Machine-learning estimates, not calculations

When a film of InP(100) [F-43m] on GaSb(100) [F-43m] is calculated with estimated r2SCAN+rVV10, the work of separation is 2.76 J/m².

When P-6m2 MoP(0001) on Fm-3m Rb2O(111) is calculated with estimated r2SCAN+rVV10 (remark: this method failed a lab check: work of separation), the work of separation is 0.85 J/m².

When a film of MgSiN2(010) [Pna2_1] on Rb2O(111) [Fm-3m] is calculated with estimated r2SCAN+rVV10, the work of separation is 0.47 J/m².

We ran estimated r2SCAN+rVV10 on a film of V3B2(110) [P4/mbm] on Bi12GeO20(110) [I23] (remark: this method failed a lab check: work of separation) and found that its work of separation is 3.63 J/m².

We ran estimated r2SCAN+rVV10 on a film of Hf3Ge(100) [P4_2/n] on WO3(001) [P4/nmm] (remark: this method failed a lab check: work of separation) and found that its work of separation is 3.87 J/m².

When a film of PbSe(100) [Fm-3m] on B4C(010) [Cm] is calculated with estimated r2SCAN+rVV10, the work of separation is 2.09 J/m².

We ran estimated r2SCAN+rVV10 on a film of YB2(10-11) [P6/mmm] on In2Ge2O7(110) [C2/m] (remark: this method failed a lab check: work of separation) and found that its work of separation is 2.74 J/m².

When Pna21 CdP2(110) on P63mc ZnO(10-10) is calculated with estimated r2SCAN+rVV10, the work of separation is 0.99 J/m².

We ran estimated r2SCAN+rVV10 on a film of HfTe2(0001) [P-3m1] on SrNbO3(010) [Pnma] and found that its work of separation is 1.08 J/m².

We ran estimated r2SCAN+rVV10 on Pm-3m NbRh3(110) on I-4 ZnGa2Se4(100) (remark: this method failed a lab check: work of separation) and found that its work of separation is 1.88 J/m².

We ran estimated r2SCAN+rVV10 on a film of Ti2AlC(0001) [P6_3/mmc] on MgAg(111) [Pm-3m] and found that its work of separation is 2.91 J/m².

When a film of TaB(010) [Cmcm] on OsSb2(101) [Pnnm] is calculated with estimated r2SCAN+rVV10 (remark: this method failed a lab check: work of separation), the work of separation is 3.79 J/m².

When a film of Ni3C(01-12) [R-3c] on MnSb(10-11) [P6_3/mmc] is calculated with estimated r2SCAN+rVV10, the work of separation is 3.08 J/m².

We ran estimated r2SCAN+rVV10 on the PdSi(111) (MnP structure)/CuPd(110) interface (remark: this method has passed no lab check, and failed one on pairs that react) and found that its work of separation is 3.12 J/m².

We ran estimated r2SCAN+rVV10 on a film of CuPN2(110) [I-42d] on Sr2SnS4(010) [Ama2] and found that its work of separation is 0.72 J/m².

When a film of Ru(10-10) [P6_3/mmc] on ScB2(10-11) [P6/mmm] is calculated with estimated r2SCAN+rVV10, the work of separation is 4.43 J/m².

We ran estimated r2SCAN+rVV10 on a film of Nb(110) [Im-3m] on Sr(10-10) [P6_3/mmc] and found that its work of separation is 1.74 J/m².

We ran estimated r2SCAN+rVV10 on a film of NbGe2(10-10) [P6_222] on HfSi(001) [Pnma] and found that its work of separation is 2.89 J/m².

When the Si-terminated W5Si3(110) (W5Si3 structure)/CuZn(110) interface is calculated with estimated r2SCAN+rVV10 (remark: this method has passed no lab check, and failed one on pairs that react), the work of separation is 2.53 J/m².

We ran estimated r2SCAN+rVV10 on a film of SrN6(011) [Fddd] on TiPtGe(110) [F-43m] and found that its work of separation is 1.23 J/m².

When a film of LaSn3(111) [Pm-3m] on YCo5(0001) [P6/mmm] is calculated with estimated r2SCAN+rVV10, the work of separation is 2.92 J/m².

We ran estimated r2SCAN+rVV10 on a film of Ba2ZnAs2(110) [Ibam] on LiC(112) [Immm] and found that its work of separation is 0.6 J/m².

When a film of OsAl2(110) [I4/mmm] on GaAs(110) [F-43m] is calculated with estimated r2SCAN+rVV10, the work of separation is 1.74 J/m².

We ran estimated r2SCAN+rVV10 on the NbB(111) (CrB structure)/Re(0001) interface (remark: this method has passed no lab check, and failed one on pairs that react) and found that its work of separation is 5.1 J/m².